PuSb14Te7S [Pnma]
functional: ML-r²SCAN
isochoric specific heat at 298 K: 0.20 J/(g K)